# Learned estimates of DFT results for possibly hypothetical materials (not simulated directly)

ML-DFT-r2SCAN run on largely disordered HfPb on amorphous ZrO2 (remark: a learned potential made the glass; this method failed a lab check) finished: effective work function of the metal on the dielectric = 3.59 eV
ML-r2SCAN+rVV10 run on tetragonal Nb₂Si (I4/mcm) finished: incompressibility = 203 GPa
ML-r2SCAN+U and HSE06 run on trigonal ZnFe₄Ni₃O₄F₁₂ (P3̄m1) finished: low-frequency dielectric constant = 8.2
ML-DFT-HSE06 run on monoclinic In₈HfF₆ (C2/m) finished: predicted energy gap = 0.00 eV
ML-r2SCAN+rVV10 run on Fr2Al2Te3Se (C2) (remark: without LO-TO splitting) finished: highest phonon wavenumber at q = 0 (without LO–TO splitting) = 375 cm^-1
ML-r2SCAN+U run on triclinic Ti₅Mn₃Ni₂F₂₅ (P1̄), neutral missing Mn atom, at the Mn-rich extreme finished: energy of formation = 2.51 eV
ML-DFT-r2SCAN run on monoclinic HfTi₉O₂₀ (C2/m) finished: incompressibility = 203 GPa
ML-DFT-HSE06 run on trigonal Ca₄MgBe₃F₁₆ (P3̄m1) finished: predicted energy gap = 9.83 eV
ML-r2SCAN+D4 run on SrCa3Cl8 (Pm-3m), (100) surface finished: valence band maximum below the vacuum level = 7.53 eV
ML-r2SCAN+rVV10 with HSE06 band edges run on Al(111) contact to monolayer HfSe₂ (remark: this method failed a lab check) finished: electron barrier height = 0.21 eV
ML-DFT-r2SCAN run on CaSi on top of GaP(100) finished: energy per unit interface area = -0.29 J/m²
ML-G0W0 with spin-orbit coupling run on tetragonal LiAlPo₂ (I4/mcm) finished: predicted energy gap = 1.66 eV
ML-r2SCAN with HSE06 band edges run on La on top of GaN(0001) (remark: this method failed a lab check) finished: electron barrier height = 0.54 eV
ML-r2SCAN+rVV10 run on cubic Fr₂YCuCl₆ (Fm3̄m) finished: formation enthalpy = -2.19 eV atom⁻¹
ML-DFT-r2SCAN run on hexagonal Ho₂Co₁₂P₇(0001) surface (P6̄) finished: surface energy σ = 2.09 J/m²
ML-r2SCAN+rVV10 on a learned potential's paths run on orthorhombic germanium(II) telluride (Pnma), Ge vacancy migration, ion charge: 2, path: the easiest finished: migration energy barrier = 0.93 eV